compound & space group & theory & width of hyperbolic range [eV] \\
\hline
Y₂Al₂Ge₃ & No. 60 & ML-r2SCAN meta-GGA & 0.000 \\
HfCuGe2 & P4/nmm & ML-r2SCAN meta-GGA & 0.000 \\
Y₅Ir₂Sb & No. 140 & ML-r2SCAN meta-GGA & 0.000 \\
ScPd₂AuFe₂ & No. 164 & ML-r2SCAN meta-GGA & 0.000 \\
Hf4TlC2Bi3 & P-3m1 & ML-r2SCAN meta-GGA & 0.105 \\
Mo₂Tc₂C₃ & No. 194 & ML-r2SCAN meta-GGA & 0.000 \\
LaPd2CuGe & I4mm & ML-r2SCAN meta-GGA & 0.000 \\
Ru6Al5 & P1 & ML-r2SCAN meta-GGA & 0.000 \\
Au4Al3 & I4/mmm & ML-r2SCAN meta-GGA & 0.000 \\
Ta₃Mn₂Fe₄Si₅Rh₃ & No. 11 & ML-r2SCAN meta-GGA & 0.000 \\
Ru₈PtAs₂ & No. 71 & ML-r2SCAN meta-GGA & 0.000 \\
Y₇Mg₄InPd₈ & No. 127 & ML-r2SCAN meta-GGA & 0.000 \\
Ba₂Ir₂ZnSn₃ & No. 8 & ML-r2SCAN meta-GGA & 0.000 \\
LaAg₃In₂ & No. 12 & ML-r2SCAN meta-GGA & 0.000 \\
TiMgRu₂ & No. 123 & ML-r2SCAN meta-GGA & 0.000 \\
Ti4WIr & P4/mmm & ML-r2SCAN meta-GGA & 0.000 \\
AlPbGa & C2/m & ML-r2SCAN meta-GGA & 0.000 \\
Hf₂ZrSc₄Cu₈Bi & No. 129 & ML-r2SCAN meta-GGA & 0.000 \\
LaYBiO₂ & No. 107 & ML-r2SCAN meta-GGA & 1.496 \\
SrRhPtGe2 & P4/nmm & ML-r2SCAN meta-GGA & 0.000 \\
BaMgPt2Zn & I-4m2 & ML-r2SCAN meta-GGA & 0.000 \\
SrNiCoP2 & I-4m2 & ML-r2SCAN meta-GGA & 0.000 \\
UTl₅Cr₅O₁₄ & No. 129 & ML-r2SCAN+U & 0.097 \\
TeSrRhIn & R3m & ML-r2SCAN+rVV10 & 0.000 \\